Q: What does ML-DD-RSH-CAM give for an arsenic dopant on a tellurium site (AsTe) in Rb2Te3 (rubidium telluride) [Pnma] (remark: further charges may be stable)?
A: The (0/−1) charge transition level above the VBM is 1.17 eV.

Q: What does ML-r²SCAN+rVV10 with HSE06 band edges give for Fm-3m ThO2(110) on P-4m2 AlGaAs2(100) [zincblende (110)], fit 3?
A: The Ev(ThO2) - Ev(AlGaAs2) is -3.78 eV.

Task: estimate the ML-r²SCAN result for the (310) surface of MgCd2Te3 [Cmc21] (from the bulk band edges).
Answer: ionisation energy 5.77 eV

Q: What does ML-r²SCAN give for Mg3Al2Ge3 (magnesium aluminum germanide) [Cm]?
A: The predicted band gap is 0.00 eV.

Q: What does ML-HSE06 give for a fluorine interstitial (F_i) in SrLaTaO4F2 [P-1] (remark: further charges may be stable)?
A: The (0/−1) charge transition level above the VBM is 1.13 eV.

Q: What does ML-r²SCAN give for the La-Mg-Rh compound LaMg4Rh [Pmma]?
A: The predicted band gap is 0.00 eV.

Task: estimate the ML-r²SCAN result for Re3B on Ga2AsSb(001).
Answer: interface energy 1.74 J m⁻²

Task: estimate the ML-r²SCAN+D3 result for melt-quenched amorphous Ge12Si23Sb8S57 (remark: a learned potential made the glass).
Answer: predicted bandgap energy with band tails omitted 2.16 eV

Q: What does ML-r²SCAN give for CaZn2O3 [Cmc21]?
A: The incompressibility is 117 GPa.

Q: What does an ML model of a dielectric-dependent hybrid + spin-orbit coupling give for a β-(AlxGa1−x)2O3 (x = 0.25)/β-Al0.75In0.5Ga0.75O3 heterostructure, (001) orientation, at the in-plane lattice constant of β-AlIn0.5Ga0.5O3 (remark: this method failed a lab check)?
A: The Ec(β-Al0.75In0.5Ga0.75O3) - Ec(β-Al0.5Ga1.5O3) is -0.24 eV.

Q: What does ML-r²SCAN give for a neutral nitrogen-site vacancy (VN) in Y20PuZr3C18N6 [P4/mmm] (N-rich)?
A: The defect formation energy is 3.24 eV.

Q: What does ML-r²SCAN+rVV10 give for monolayer MoSe2 on TaN(100)?
A: The unrelaxed work of separation W_sep is 1.36 J m⁻².

Q: What does ML-r²SCAN give for Eu on AlN(0001)?
A: The interface energy is 1.10 J m⁻².

Q: What does ML-r²SCAN+rVV10 with HSE06 band edges give for MoP2(010) on top of tetragonal GeO2(100) (remark: this method failed a lab check)?
A: The Schottky barrier Φn is 0.06 eV.

Q: What does ML-r²SCAN with HSE06 band edges give for ZrZn on ZnS(001) (remark: this method failed a lab check)?
A: The Schottky barrier Φn is 1.04 eV.

Q: What does ML-r²SCAN+U and HSE06 give for Al5VZn2Cr2O14 [Pm]?
A: The ion-clamped dielectric constant is 3.63.

Task: estimate the ML-r²SCAN result for VPt on AlN(000-1).
Answer: interface energy 2.10 J m⁻²

Task: estimate the ML-r²SCAN+rVV10 result for Ba2Ca4Pb9O24 [P3m1].
Answer: formation energy -1.79 eV/atom

Task: estimate the ML-r²SCAN+rVV10 with HSE06 band edges result for the LaLuO3(100)/Ho2O3(100) heterojunction (remark: 4f levels left out).
Answer: Ev(LaLuO3) - Ev(Ho2O3) 0.01 eV

Task: estimate the ML model of the study of adsorption in HSE06+D4 (starting from r²SCAN's structures) result for the (100) facet of Sc6Os7Ir2N3 (scandium osmium iridium nitride) [Pmm2].
Answer: ΔE_ads(CO) at the HSE06-D4 level -2.83 eV

Q: What does ML-r²SCAN+rVV10 give for amorphous Al69Sr19Si12 oxide (remark: a learned potential made the glass)?
A: The modulus of elasticity is 100 GPa.

Task: estimate the ML-r²SCAN result for the Os3Rh–a-HfO2 interface (remark: a learned potential made the glass; this method failed a lab check).
Answer: EWF 4.47 eV

Task: estimate the ML-r²SCAN result for amorphous Mg95La3Al2 oxide (remark: a learned potential made the glass).
Answer: static relative permittivity 10.6

Task: estimate the ML-r²SCAN+rVV10 result for the (100) facet of CaCl2 (calcium chloride) [Pnma] (from the bulk band edges).
Answer: ionisation energy 8.32 eV